A fitted model's guesses for real and hypothetical materials (not calculations):

When LaCaPS (space group P1) is calculated with ML-r²SCAN+rVV10, the valence-band hole effective mass is 1.00 m_e.